Formula  Symmetry  Method  Result
orthorhombic C10H12Br6N4O  Fdd2  ML-r2SCAN+rVV10  mean electron mass 6.1 electron masses
LiBr(100) (Fm-3m)/Al2O3(01-12) (R-3c)  -  ML-r2SCAN+rVV10 with HSE06 band edges  valence offset (film less substrate) 1.17 eV